A machine-learned model estimated all of the following values to approximate the stated functional; they are not calculations or measurements. Some random noise has been added.

The segregation energy for the Ta₅B₆ (relaxed from COD 1511648)/Si(110) heterointerface hosting substitutional C on the Si site (remark: an idealized interface), according to surrogate r²SCAN, is -0.64 eV.
The surrogate HSE prediction for the neutral-interstitial binding energy of interstitial B bound to a single BiV defect in diamond cubic silicon (Fd3̄m, cubic) is 5.81 eV.
For B on Zn's site next to Ni on Zn's site in zinc-blende ZnS (F-43m), we find the surrogate HSE pairing energy (neutral pair from neutral constituents, positive = bound) to be 1.4 eV.
The surrogate HSE number for the binding energy (positive if they attract) (between neutral defects) of Cu on Ti's site next to Te on O's site in rutile TiO2 (P42/mnm) is 3.78 eV.
According to surrogate r²SCAN, the bulk-to-interface segregation energy for one Au atom in an interstitial position where ScGe (CrB type) meets Si(100) (remark: an idealized interface) equals about -1.8 eV.
For the capture energy (drop in energy on adding one neutral interstitial to the neutral cluster) of Zr at an interstitial site trapped by the AlV complex in diamond cubic silicon (No. 227), surrogate HSE yields about 2.9 eV.
For reference, the surrogate HSE complex binding energy for neutral pair from neutral constituents (positive if bound) for a hydrogen interstitial complexed with a vanadium interstitial in CdTe is 2.1 eV.
In surrogate r²SCAN, the dopant segregation energy associated with Mg substituting for Si at the Si(100) face beneath a layer of TiRh₃ (relaxed from COD 1537861) (remark: an idealized interface) is about -3.4 eV.
In the surrogate HSE description of the (F(i) + S(Se)) complex in zinc monoselenide (ZnSe), the pairing energy (> 0 is attractive) for neutral defects is 0.53 eV.
Applied to a substitutional La dopant paired with a Hf interstitial defect in diamond (C), surrogate HSE gives the E_bind (positive = bound) for neutral pair from neutral constituents as 6.1 eV.
With exchange and correlation described by surrogate HSE, the interstitial trapping energy for α-Ge containing the F_i defect attached to a cluster of three Mg substituted next to a vacancy (remark: all defects neutral) is about 4.2 eV.
Applied to an antimony–zinc defect pair (Sb_Ga–Zn_Ga) in cubic gallium monoarsenide, surrogate HSE gives the E_b (neutral defects, > 0 is attractive) as 2.2 eV.
For the Pb(111)/NbB(010) (CrB structure) interface after the addition of 11.2 atoms of Zr per square nanometre (remark: this method has passed no lab check, and failed one on pairs that react), the separation energy per unit area (after relaxation, impurity kept on the side that minimizes the energy) expected from surrogate r2SCAN+rVV10 is 2.88 J/m2.
The surrogate HSE data give the binding energy (positive if they attract) (between neutral defects) for a defect pair of a B-on-Zn substitution and a Fe interstitial in ZnTe (F-43m) as about 1.9 eV.
